# A fitted model's guesses for known or invented materials (not calculations)

When Zr5Ru6Rh (Immm, #71) is calculated with ML-DFT (r2SCAN), the predicted band gap with spin-orbit coupling is 0.00 eV.
When huntite-type gadolinium aluminium borate (at 300 K) is calculated with ML-r2SCAN+U, the median speed (heat carriers) is 3.50 km/s.
When KBi2SbO6 (R3, #146) is calculated with ML-hybrid DFT (HSE06), the predicted least direct gap with spin-orbit coupling is 3.48 eV.
We ran ML-DFT (r2SCAN) on Pt3In3Ge4 (Im-3m) and found that its Young's modulus is 123 GPa.
When Ti3Ir2CuGa2In (Amm2, #38) is calculated with ML-DFT (r2SCAN), the elastic constant (C33) is 279 GPa.
We ran ML-DFT (r2SCAN) on La2Li2O2TeSe (P4mm) and found that its total infrared intensity is 5807 km/mol.
When neutral V_{La} in LaPdSb2 (P4/nmm, #129) is calculated with ML-r2SCAN+rVV10, the change of the net moment by a vacancy is 0.002 μB.
We ran ML-r2SCAN+U on Mn2MoO5 (P2) and found that its net moment is 0.000 μB/atom.